crystal	space group	functional	result
BaLa6Zr5	Cmmm	ML-r²SCAN	real part ε$_{1}$ of the complex permittivity for 633 nm light -9.6
Lu3Zr6B12Ru4Rh14	P4/nmm	ML-r²SCAN	intensity reflection coefficient at 650 nm 52.5 %